Estimated by a model fitted to DFT

ML-estimated DFT-HSE06 run on theta-Al2O3 in C2/m, F on O's site next to La on Al's site (remark: shallow levels aren't counted) finished: transition level ε(2+/+) measured down from the CBM = 6.43 eV
ML-estimated DFT-HSE06 run on HfO2 in Pca21, interstitial C next to interstitial Cr finished: association energy (positive means attraction) for EF at midgap = 0.57 eV